# Learned estimates of DFT results for possibly hypothetical materials

| Crystal | Space group | Method | CBM effective mass [m0] |
|---|---|---|---|
| orthorhombic Li2SiAg14Ge7S24 | P212121 | ML-r²SCAN | 0.262 |
| rhombohedral ZnCdC2O6 | R-3 | ML-r²SCAN | 0.67 |
| Li3InV2O8 | R3 | ML-r²SCAN | 7.5 |
| tetragonal NbNa2KS4 | I-42m | ML-r2SCAN+rVV10 | 1.30 |
| Rb6MnI2F6 | P31m | ML-r2SCAN+rVV10 | 0.47 |
| triclinic MoMn2MgO6 | P-1 | ML-r2SCAN+U | 2.72 |
| Ca6Mo2Se5O5 | C2/m | ML-HSE06 with spin-orbit coupling where it matters, over all directions | 2.16 |
| monoclinic Pb5BaBr12 | C2/c | ML-r2SCAN+rVV10 | 0.73 |
| monoclinic MnCdCsCl5 | C2/c | ML-r2SCAN+U+rVV10 | 0.51 |
| tetragonal BeZn2SrO4 | I-42m | ML-r²SCAN | 0.35 |
| monoclinic Ra2OF5 | C2/m | ML-r²SCAN | 13.1 |
| orthorhombic LiRb2KO2 | Pnnm | ML-r2SCAN+rVV10 | 0.43 |
| trigonal K2CsCl3 | P-3m1 | ML-r2SCAN+rVV10 | 0.45 |
| tetragonal Ti2Sm2O5S2 | I4/mmm | ML-r²SCAN | 0.86 |
| triclinic RuZr2O6 | P1 | ML-r²SCAN | 6.1 |
| tetragonal U2Re3PH20C24O16 | I-4 | ML-r2SCAN+rVV10 | 28 |